Estimated by a model fitted to DFT

Task: estimate the ML-estimated HSE06 hybrid DFT result for the N interstitial adjacent to a vacancy in diamond-cubic Ge (remark: shallow levels aren't counted).
Answer: E_CBM - E(-/2-) 0.11 eV

Q: What does surrogate HSE06 hybrid DFT give for O-site Cl adjacent to Ce-site Al in ceria (CeO2) (space group Fm-3m)?
A: The complex binding energy (neutral defects, positive = bound) is 3.95 eV.

Q: What does ML-r2SCAN meta-GGA give for vanadium hopping between interstitial positions in ordered zinc blende Si0.5Ge0.5 (space group F-43m) (q = -1)?
A: The migration barrier is 1.29 eV.

Q: What does ML-predicted HSE06 hybrid DFT give for the H interstitial adjacent to Si-site Be in alpha-quartz SiO2 (space group P3_221) (remark: shallow levels aren't counted)?
A: The E(+/0) - E_VBM is 0.83 eV.

Q: What does estimated HSE06 hybrid DFT give for the Fe interstitial adjacent to La-site Li in hexagonal La2O3?
A: The complex binding energy ((Li_La-Fe_i)⁺ from Li_La²⁻ + Fe_i³⁺, positive = bound) is 2.1 eV.

Task: estimate the estimated HSE06 hybrid DFT result for Fe on Al's site next to a vacancy of Al in rhombohedral LaAlO3 (space group R-3c).
Answer: complex binding energy ((Fe_Al-Va_Al)³⁺ from Fe_Al⁺ + Va_Al²⁺, positive = bound) -0.01 eV

Q: What does estimated HSE06 hybrid DFT give for Cl on Si's site next to Si on C's site in 4H-SiC (space group P63mc)?
A: The complex binding energy (neutral defects, positive = bound) is 1.75 eV.

Q: What does surrogate HSE06 hybrid DFT give for Ti migration by the vacancy mechanism in Si (space group Fd-3m) (diamond-cubic, on Si's site, paired with a vacancy of Si, charge 0)?
A: The migration barrier is 1.84 eV.

Task: estimate the estimated r2SCAN meta-GGA result for I hopping between interstitial positions in tetragonal SnO (space group P4/nmm) (q = -1).
Answer: migration barrier 0.37 eV

Task: estimate the ML-estimated r2SCAN meta-GGA result for Fe hopping between interstitial positions in zinc blende ZnSe (space group F-43m) (q = 0).
Answer: migration barrier 0.61 eV

Q: What does ML-predicted HSE06 hybrid DFT give for an O antisite on the N site adjacent to Si-site Ca in sinoite (Si2N2O) (remark: shallow levels aren't counted)?
A: The E(+/0) - E_VBM is 0.89 eV.

Q: What does surrogate r2SCAN meta-GGA give for Br hopping between interstitial positions in zinc blende GaP (space group F-43m) (q = +1)?
A: The migration barrier is 1.22 eV.